- olivine-type BeAl2O4, H(i) defect: an ML model of the study of a defect (r2SCAN, against HSE06's band edges) (remark: further charges may be stable) defect formation energy E_f (EF at midgap, most favorable chemical potentials) 2.6 eV
- tetragonal Ba1 Mg1 Se4 Zn2 (space group No. 121), Mg(Zn) defect, in the growth that favours it most: ML-r2SCAN+rVV10 with HSE06 band edges (remark: further charges may be stable) ΔHf (EF = E_VBM + Eg/2) -0.1 eV